Task: estimate the ML-PBEsol result for cubic Ru3Ge [Pm-3n].
Answer: incompressibility 283 GPa

Q: What does ML-r2SCAN+U give for triclinic MnNiC5 [P-1]?
A: The incompressibility is 138 GPa.

Q: What does ML-r2SCAN+U give for monoclinic Ni3ZrO5 [P2_1/c]?
A: The incompressibility is 178 GPa.

Task: estimate the ML-PBEsol result for orthorhombic MoRhGe [Pnma].
Answer: incompressibility 236 GPa

Task: estimate the ML-r2SCAN result for triclinic ZrTaC [P-1].
Answer: incompressibility 188 GPa

Task: estimate the ML-r2SCAN result for orthorhombic Sr7Li14Zr7BeS29 [P2_12_12_1].
Answer: incompressibility 49.2 GPa

Task: estimate the ML-r2SCAN result for tetragonal Cu6Ni6AsPd2Pb [I4/mmm].
Answer: incompressibility 160 GPa

Q: What does ML-r2SCAN give for monoclinic Na3Sr8LiO20 [C2/c]?
A: The incompressibility is 77 GPa.